# Predictions of a model fitted to DFT for materials that may not exist

With ML-r²SCAN+rVV10, we obtain for CsLiZnCdSb2 (space group P-3m1) a mean electron mass of 0.158 electron masses.
Calculations on potassium fluoride (KF) (space group P63/mmc) with ML-r²SCAN yield a mean electron mass of 0.56 electron masses.
Calculations on Sr2VF6 (space group P21/c) with ML-r²SCAN+U yield a mean electron mass of 0.57 electron masses.
With ML-r²SCAN, we obtain for CsK2AlO3 (space group C2/m) a mean electron mass of 0.43 electron masses.
Calculations on Ba6Rh2AsI3 (space group P42) with ML-r²SCAN+rVV10 yield a mean electron mass of 1.10 electron masses.
With ML-r²SCAN+U, we obtain for KMoF6 (space group Immm) a mean electron mass of 16.4 electron masses.
Calculations on La2WO6 (space group I41/acd) with ML-r²SCAN yield a mean electron mass of 3.3 electron masses.
With ML-r²SCAN+rVV10, we obtain for BaTe2F10 (space group C2) a mean electron mass of 2.01 electron masses.
Calculations on Y2AlMoO6 (space group P21/c) with ML-r²SCAN+U yield a mean electron mass of 2.9 electron masses.
With ML-r²SCAN+rVV10, we obtain for C5H11NO5S (space group P-1) a mean electron mass of 3.8 electron masses.
Calculations on CaBr2·H2O (space group Pnma) with ML-r²SCAN+rVV10 yield a mean electron mass of 0.41 electron masses.
With ML-r²SCAN, we obtain for Zn8WSe3O20 (space group P-1) a mean electron mass of 0.42 electron masses.
Calculations on AgFTeS (space group R3m) with ML-r²SCAN+rVV10 yield a mean electron mass of 0.45 electron masses.
Calculations on Ge10H13N3O (space group P-1) with ML-r²SCAN+rVV10 yield a mean electron mass of 1.03 electron masses.
Calculations on S2H10Cl2N2 (space group P21/c) with ML-r²SCAN+rVV10 yield a mean electron mass of 0.72 electron masses.
With ML-r²SCAN+rVV10, we obtain for AgNaBr6 (space group P-1) a mean electron mass of 0.80 electron masses.